# Approximate values from a learned model

[ML-r2SCAN meta-GGA] Y2Ga6P2PdPt2 [P3m1]: imaginary part of the interband dielectric function at 5 eV = 8.9
[ML-r2SCAN meta-GGA] Hf12In2Si4NiPt [P4/nbm]: reflectivity (650 nm) = 52.0 %